Estimated by a model fitted to DFT

At the surrogate HSE06 level, the nearest-neighbour pair of the Zr-on-Ga substitution and the Li_Ga substitutional defect in wurtzite GaN (remark: shallow levels aren't counted) shows a position of the 0/-1 level above the VBM of 0.72 eV. At the surrogate HSE06 level, a Li atom occupying an Al site beside B substituting for Al in α-Al2O3 (remark: shallow levels aren't counted) shows a (0/-1) level measured from the valence band maximum of 1.43 eV. At the ML-estimated HSE06 level, interstitial Cr next to interstitial O in 3C-SiC (remark: shallow levels aren't counted) shows a (+1/0) level measured from the valence band maximum of 2.13 eV. At the ML-predicted HSE06 level, the P_O-W_Zr pair in monoclinic ZrO2 (remark: shallow levels aren't counted) shows a 0/-1 charge-state transition energy above the VBM of 3.88 eV. At the estimated HSE06 level, Ga in place of one Si atom beside a Ba atom occupying a Si site in α-quartz SiO2 (remark: shallow levels aren't counted) shows a ε(+2/+1) above the valence band maximum of 0.16 eV. At the ML-HSE06 level, P on the Si site beside Ag on the Si site in β-Si3N4 (remark: shallow levels aren't counted) shows an energy of the -1/-2 transition above the valence band top of 2.45 eV. According to surrogate HSE06, a complex of an Ag atom occupying a Si site and As substituting for Si in diamond cubic Si (Fd-3m) (remark: shallow levels aren't counted) has a transition level above valence band (0/-1) of 0.83 eV. According to estimated HSE06, the P_Si-Cu_i complex in orthorhombic Si2N2O (remark: shallow levels aren't counted) has a 0/-1 level relative to the VBM of 5.1 eV. According to estimated HSE06, Se on the O sublattice immediately neighbouring the Sc_In substitutional defect in bixbyite In2O3 (remark: shallow levels aren't counted) has a ε(+4/+2) − E_V of 0.78 eV. According to surrogate HSE06, a S atom occupying an O site paired with a Ta_Ga substitution in β-Ga2O3 (remark: shallow levels aren't counted) has a ε(+4/+2) above the valence band maximum of 1.1 eV. At the surrogate HSE06 level, bismuth on the germanium site paired with a manganese atom at an interstitial site in diamond-cubic Ge (remark: shallow levels aren't counted) shows a transition level for +2/+1 relative to the VBM of 0.35 eV. According to ML-estimated HSE06, the Ca_Al-Si_Al complex in rhombohedral perovskite LaAlO3 (remark: shallow levels aren't counted) has a ε(+1/0) − E_V of 0.51 eV. According to ML-estimated HSE06, Y occupying one Zr site in the first coordination shell of substitutional Li on the Hf site in HfZrO4 (Pc) (an ordered alloy) (remark: shallow levels aren't counted) has a location of ε(+1/0) above the valence band edge of 0.59 eV. At the ML-predicted HSE06 level, a nearest-neighbor pair of a Hf atom occupying an O site and substitutional Fe on the Hf sublattice in monoclinic HfO2 (remark: shallow levels aren't counted) shows a -1/-2 level relative to the VBM of 4.5 eV. According to estimated HSE06, a complex of Sb at a Sc site and interstitial H in bixbyite Sc2O3 (remark: shallow levels aren't counted) has an energy of the +1/-1 transition above the valence band top of 3.92 eV. According to surrogate HSE06, a nearest-neighbor pair of a vacant B site and Ta in place of one B atom in h-BN (P63/mmc) (remark: shallow levels aren't counted) has a E(+2/+1) − E_VBM of 0.29 eV. At the ML-predicted HSE06 level, a complex of a P_Ga substitution and Si substituting for Sb in zinc-blende GaSb (remark: shallow levels aren't counted) shows a thermodynamic charge transition level (+1/-1) from the valence band of 0.64 eV. According to ML-estimated DFT-HSE06, the complex formed by O incorporated on the As sublattice and vanadium at an interstitial site in zinc-blende BAs (remark: shallow levels aren't counted) has an acceptor ionization energy (-1/0) of 1.62 eV. At the ML-predicted HSE06 level, a complex of a vacancy on the Al sublattice and the Fe-on-Al substitution at nearest-neighbour separation in zinc-blende AlAs (F-43m) (remark: shallow levels aren't counted) shows a transition level above valence band (0/-1) of 0.74 eV. At the ML-predicted HSE06 level, the nearest-neighbour configuration of Sc at a site normally held by La and an interstitial H atom in hexagonal La2O3 (remark: shallow levels aren't counted) shows a position of the +1/-1 level above the VBM of 3.47 eV. According to ML-HSE06, the B-on-Ge substitution directly beside Si at a site normally held by Ge in rutile GeO2 (remark: shallow levels aren't counted) has a transition level for 0/-1 relative to the VBM of 0.72 eV. According to ML-predicted HSE06, C on Al's site next to Zn on Al's site in wurtzite AlN (remark: shallow levels aren't counted) has a transition level above valence band (0/-2) of 4.52 eV. According to ML-HSE06, an interstitial Co atom and one O atom in place of a host P atom side by side in zinc-blende GaP (remark: shallow levels aren't counted) has a (+2/0) level measured from the valence band maximum of 0.7 eV. According to ML-estimated HSE06, N on the O sublattice and a single F interstitial side by side in rutile TiO2 (remark: shallow levels aren't counted) has a transition level for +3/-2 relative to the VBM of 1.72 eV. According to ML-estimated HSE06, a complex of a Re_Ga substitution and rhenium replacing an indium atom in CuAu-I ordered InGaAs2 (P-4m2) (an ordered alloy) (remark: shallow levels aren't counted) has a +1/0 thermodynamic level (from VBM) of 0.43 eV. According to estimated HSE06, a Mn_C substitution paired with an O_C substitution in diamond (remark: shallow levels aren't counted) has a +1/0 level, VBM-referenced of 2.33 eV. At the surrogate HSE06 level, substitutional Se on the S sublattice paired with a Cr atom at an interstitial site in cubic ZnS (remark: shallow levels aren't counted) shows a transition level above valence band (+2/+1) of 0.99 eV. At the ML-predicted HSE06 level, Ag on Ga's site next to P on Ga's site in zinc-blende GaAs (remark: shallow levels aren't counted) shows a transition level above valence band (0/-1) of 1.35 eV. At the ML-predicted HSE06 level, Na on In's site next to Te on P's site in cubic InP (F-43m) (remark: shallow levels aren't counted) shows an energy of the 0/-1 transition above the valence band top of 0.13 eV. At the ML-estimated HSE06 level, the Ba_Si-Li_Zr pair in zircon-type ZrSiO4 (remark: shallow levels aren't counted) shows an energy of the 0/-1 transition above the valence band top of 1.46 eV. At the ML-estimated HSE06 level, an extra K atom between lattice sites with the Pd_Ge substitutional defect as its nearest neighbour in SiGe, ordered as zinc blende (the real alloy is random) (remark: shallow levels aren't counted) shows a ε(0/-1) above the valence band maximum of 0.68 eV. At the estimated HSE06 level, Mg on Si's site next to Na on Hf's site in HfSiO4 (I41/amd) (remark: shallow levels aren't counted) shows a ε(-1/-2) above the valence band maximum of 1.92 eV.